Estimated by a model fitted to DFT

According to ML-HSE06, an yttrium–lithium defect pair (Y_Hf–Li_i) in m-hafnium dioxide has a pair binding energy (energy cost of separating the pair) for Y_Hf′ + Li_i^• → (Y_Hf–Li_i)^× of 0.32 eV.
At the estimated HSE06 level, a lutetium–vacancy defect pair (Lu_Hf–V_O) in HfZrO4 (hafnium zirconate) (Pc) (atomically ordered alloy) (remark: shallow levels aren't counted) shows a (0/1-) thermodynamic transition level above the valence band edge of 4.3 eV.
At the ML-estimated HSE06 level, a nitrogen–tungsten defect pair (N_O–W_Zr) in monoclinic zirconium oxide (remark: shallow levels aren't counted) shows a (4+/1+) thermodynamic transition level above the valence band edge of 1.24 eV.
At the surrogate HSE06 level, a phosphorus–silicon defect pair (P_Al–Si_Al) in θ-aluminium oxide shows a pair binding energy (energy cost of separating the pair) for P_Al^•• + Si_Al^• → (P_Al–Si_Al)^••• of -0.93 eV.
At the surrogate HSE06 level, an aluminum–nickel defect pair (Al_N–Ni_Al) in wurtzite aluminium nitride (P6_3mc) (remark: shallow levels aren't counted) shows a (5+/4+) thermodynamic transition level above the valence band edge of 0.03 eV.
According to ML-estimated HSE06, Si on C's site next to a vacancy of Si in 4H-SiC (P63mc) (remark: shallow levels aren't counted) has a (1-/2-) thermodynamic transition level below the conduction band edge of 0.8 eV.